Estimated by a model fitted to DFT

Formula	Functional	Remark	Result
TiRe (110)/InAs (100) interface	estimated r2SCAN+rVV10	this method failed a lab check: work of separation	work of interfacial separation 3.17 J/m^2
LiTl (110)/Zr (10-11) interface	estimated r2SCAN+rVV10	-	work of interfacial separation 2.08 J/m^2
P6/mmm YSi2(10-10) on I41/amd WB(112)	estimated r2SCAN+rVV10	-	work of interfacial separation 2.67 J/m^2
Im-3m Fe(111) on I-42d CaGeN2(110)	estimated r2SCAN+rVV10	this method failed a lab check: work of separation	work of interfacial separation 2.54 J/m^2
Fm-3m YB12(110) on Fm-3m Xe(110)	estimated r2SCAN+rVV10	this method failed a lab check: work of separation	work of interfacial separation 0.26 J/m^2
Zr-terminated ZrB2 (0001) (aluminium diboride structure) covered by Mg (0001)	estimated r2SCAN+rVV10	this method has passed no lab check, and failed one on pairs that react	work of separation (WoS) 2.39 J/m^2
HfS3 (001)/KSmS2 (10-14) interface	estimated r2SCAN+rVV10	-	work of interfacial separation 0.31 J/m^2
KAlF4 (102)/CdSnAs2 (101) interface	estimated r2SCAN+rVV10	-	work of interfacial separation 0.27 J/m^2
Al (111)/Pd3Sn (111) interface	estimated r2SCAN+rVV10	-	work of interfacial separation 3.29 J/m^2
F-43m YNiSb(110) on Fm-3m SrS(100)	estimated r2SCAN+rVV10	-	work of interfacial separation 0.85 J/m^2
DyH2 (111)/LiC (101) interface	estimated r2SCAN+rVV10	this method failed a lab check: work of separation	work of interfacial separation 0.78 J/m^2
MoGe2 (101)/Ca2GeO4 (100) interface	estimated r2SCAN+rVV10	this method failed a lab check: work of separation	work of interfacial separation 1.3 J/m^2
NiSb2 (101)/Cu (100) interface	estimated r2SCAN+rVV10	-	work of interfacial separation 1.97 J/m^2
LaCuO3 (11-20)/ScSi (010) interface	estimated r2SCAN+rVV10	-	work of interfacial separation 4.04 J/m^2
TiAl (101)/AlGa3N4 (010) [wurtzite (11-20)] interface	estimated r2SCAN+rVV10	this method failed a lab check: work of separation	work of interfacial separation 2.64 J/m^2
Zr5Si3 (10-10)/In (110) interface	estimated r2SCAN+rVV10	-	work of interfacial separation 2.72 J/m^2
tetragonal HfO2 (001)/K3OI (110) interface	estimated r2SCAN+rVV10	-	work of interfacial separation 0.36 J/m^2
Mo2B (101)/YI3 (0001) interface	estimated r2SCAN+rVV10	this method failed a lab check: work of separation	work of interfacial separation 0.62 J/m^2
ZnSe (110)/cubic GaN (110) interface	estimated r2SCAN+rVV10	-	work of interfacial separation 0.79 J/m^2
HoTl (111)/PdCoO2 (0001) interface	estimated r2SCAN+rVV10	-	work of interfacial separation 4.63 J/m^2
Sb2Te (0001)/TaC (100) interface	estimated r2SCAN+rVV10	-	work of interfacial separation 0.76 J/m^2
P-3m1 Ni2In3(10-10) on P42/nmc Nb4O5(101)	estimated r2SCAN+rVV10	-	work of interfacial separation 1.97 J/m^2
Ti2AlC (0001)/Ba2PbO4 (001) interface	estimated r2SCAN+rVV10	this method failed a lab check: work of separation	work of interfacial separation 4.35 J/m^2
HgI2 (001)/cubic GeTe (100) interface	estimated r2SCAN+rVV10	-	work of interfacial separation 0.31 J/m^2